Estimated by a model fitted to DFT

Fddd Ag2SO4(001) on P63/m Si3N4(10-10); estimated r2SCAN+rVV10; work of separation W_sep 1.75 J m-2
cubic LaNi₂(100)/hexagonal Sr(10-10); estimated r2SCAN+rVV10; work of separation W_sep 1.52 J m-2
Fe2P-type Pd₂Si(10-10)/orthorhombic IrGe(001); estimated r2SCAN+rVV10; work of separation W_sep 2.96 J m-2
SiO₂(001) (P4₁2₁2)/orthorhombic Si₂CN₄(100); estimated r2SCAN+rVV10; work of separation W_sep 1.37 J m-2
orthorhombic perovskite KNbO₃(100)/antifluorite K₂Te(110); estimated r2SCAN+rVV10; work of separation W_sep 0.23 J m-2
Pm-3m YbIn(110) on P3m1 CuScS2(11-20); estimated r2SCAN+rVV10 (remark: this method failed a lab check: work of separation); work of separation W_sep 1.49 J m-2
cubic AcH₂(110)/hexagonal BaAgSb(10-10); estimated r2SCAN+rVV10 (remark: this method failed a lab check: work of separation); work of separation W_sep 0.69 J m-2
Bi(0001) in contact with C-terminated Ti₃AlC(111); estimated r2SCAN+rVV10 (remark: this method has passed no lab check, and failed one on pairs that react); work of separation W_sep 1.11 J m-2
P-6m2 WN(10-10) on P63/mmc Hf2S(10-12); estimated r2SCAN+rVV10; work of separation W_sep 3.85 J m-2
Pu2C3-type Y₂C₃(110)/cubic MgTe₂(110); estimated r2SCAN+rVV10 (remark: this method failed a lab check: work of separation); work of separation W_sep 2.13 J m-2
Cu(111) on Ni2B(112) (CuAl2 structure); estimated r2SCAN+rVV10 (remark: this method has passed no lab check, and failed one on pairs that react); work of separation W_sep 3.56 J m-2
monoclinic NbAs₂(001)/orthorhombic Ti₃B₄(001); estimated r2SCAN+rVV10; work of separation W_sep 3.22 J m-2